Formula & Space group & Case & Functional & Solution energy referenced to the solute's elemental chemical potential [eV] \\
\hline
Ti & P6$_3$/mmc & single palladium impurity atom & ML-r2SCAN & -0.7 \\